Surrogate-model predictions

ML-estimated r2SCAN+rVV10 gives a TaMoN(001) [P4/nmm]/RuIn3(001) [P42/mnm] stack (remark: this method failed a lab check: work of separation) a work of separation (WoS) of 1.2 J m⁻².
ML-estimated r2SCAN+rVV10 gives a CuBS2(101) [I-42d]/In2Si2O7(110) [C2/m] stack a work of separation (WoS) of 1.05 J m⁻².
ML-estimated r2SCAN+rVV10 gives a TiTc(110) [Pm-3m]/LaYO3(001) [Pnma] stack (remark: this method failed a lab check: work of separation) a work of separation (WoS) of 2.05 J m⁻².
ML-estimated r2SCAN+rVV10 predicts that an Ag3Sn(001) [Pmmn]/Sb(0001) [R-3m] stack has a work of separation (WoS) of 0.65 J m⁻².
ML-estimated r2SCAN+rVV10 gives Pmmn RuB2(001) on Fm-3m LiBr(100) (remark: this method failed a lab check: work of separation) a work of separation (WoS) of 0.97 J m⁻².
ML-estimated r2SCAN+rVV10 gives a Ti6Ge5(010) [Ibam]/NbIr(100) [P4/mmm] stack a work of separation (WoS) of 4.17 J m⁻².
ML-estimated r2SCAN+rVV10 gives a MoO2(10-1) [P21/c]/Pt(100) [Fm-3m] stack a work of separation (WoS) of 2 J m⁻².
ML-estimated r2SCAN+rVV10 gives P21/c Pt5Se4(001) on Cmcm BaPd(010) a work of separation (WoS) of 1.5 J m⁻².
ML-estimated r2SCAN+rVV10 gives a Bi2Ir2O7(100) [Fd-3m]/In(110) [I4/mmm] stack a work of separation (WoS) of 2.2 J m⁻².
ML-estimated r2SCAN+rVV10 predicts that Im-3m Na(100) on P63/mmc AuSn(10-11) has a work of separation (WoS) of 1.51 J m⁻².
ML-estimated r2SCAN+rVV10 gives a Pd(110) [Fm-3m]/Hf5Te4(110) [I4/m] stack a work of separation (WoS) of 3.02 J m⁻².
ML-estimated r2SCAN+rVV10 predicts that a PtCoO2(0001) [R-3m]/BaMoO3(111) [Pm-3m] stack has a work of separation (WoS) of 5 J m⁻².
ML-estimated r2SCAN+rVV10 gives a Ti3AlC2(0001) [P63/mmc]/CaAl4O7(100) [C2/c] stack (remark: this method failed a lab check: work of separation) a work of separation (WoS) of 2.28 J m⁻².
ML-estimated r2SCAN+rVV10 gives P-3m1 NiTe2(0001) on Pmmn Ag3Sn(100) a work of separation (WoS) of 0.92 J m⁻².
ML-estimated r2SCAN+rVV10 predicts that Pnma Co2Si(001) on I4/mcm W5Si3(101) has a work of separation (WoS) of 4.23 J m⁻².
ML-estimated r2SCAN+rVV10 gives CuZn(110) on TaC(110) (rock salt structure) (remark: this method has passed no lab check, and failed one on pairs that react) an interfacial cleavage energy of 3.44 J m⁻².
ML-estimated r2SCAN+rVV10 predicts that Fm-3m PbS(100) on I4/mcm KInTe2(110) has a work of separation (WoS) of 0.44 J m⁻².
ML-estimated r2SCAN+rVV10 gives P42/mnm MoO2(100) on Fd-3m YRh2(110) a work of separation (WoS) of 2.83 J m⁻².
ML-estimated r2SCAN+rVV10 predicts that a ScB2(0001) [P6/mmm]/GeTe(110) [Fm-3m] stack (remark: this method failed a lab check: work of separation) has a work of separation (WoS) of 2.32 J m⁻².
ML-estimated r2SCAN+rVV10 gives a HfN(100) [Fm-3m]/RbNdSe2(10-14) [R-3m] stack (remark: this method failed a lab check: work of separation) a work of separation (WoS) of 0.96 J m⁻².
ML-estimated r2SCAN+rVV10 gives a Ru(0001) [P63/mmc]/LaOBr(001) [P4/nmm] stack (remark: this method failed a lab check: work of separation) a work of separation (WoS) of 0.48 J m⁻².
ML-estimated r2SCAN+rVV10 gives Pnma NiSi(011) on P6/mmm LaZn5(10-10) a work of separation (WoS) of 2.67 J m⁻².
ML-estimated r2SCAN+rVV10 predicts that P63/mmc PtSb(10-10) on Pmmn Cu3Al(100) has a work of separation (WoS) of 1.63 J m⁻².
ML-estimated r2SCAN+rVV10 predicts that a Tl(10-11) [P63/mmc]/ZnSe2(110) [Pa-3] stack (remark: this method failed a lab check: work of separation) has a work of separation (WoS) of 1.12 J m⁻².
ML-estimated r2SCAN+rVV10 predicts that a CaB2O4(001) [Pbcn]/ZnTe(110) [F-43m] stack has a work of separation (WoS) of 0.37 J m⁻².
ML-estimated r2SCAN+rVV10 gives Zr(0001) bonded to B-ended AlB2(0001) (remark: this method has passed no lab check, and failed one on pairs that react) an interfacial cleavage energy of 5.23 J m⁻².
ML-estimated r2SCAN+rVV10 gives Pm-3m ThRh3(100) on P-6m2 TaN(10-10) a work of separation (WoS) of 3.34 J m⁻².
ML-estimated r2SCAN+rVV10 predicts that CuZn(110) bonded to Y2SiO5(−111) (remark: this method failed a lab check: a work of adhesion's change between two substrates) has an interfacial cleavage energy of 0.98 J m⁻².
ML-estimated r2SCAN+rVV10 gives Pnma YFeO3(001) on F-43m GaP(110) a work of separation (WoS) of 1.67 J m⁻².
ML-estimated r2SCAN+rVV10 gives an Er(0001) [P63/mmc]/MnPt(101) [P4/mmm] stack a work of separation (WoS) of 3.32 J m⁻².
ML-estimated r2SCAN+rVV10 gives P63mc GaN(10-10) on P63/mmc K3Bi(0001) a work of separation (WoS) of 1.17 J m⁻².
ML-estimated r2SCAN+rVV10 predicts that I4/m Ti5Se4(100) on Im-3m W(110) has a work of separation (WoS) of 2.11 J m⁻².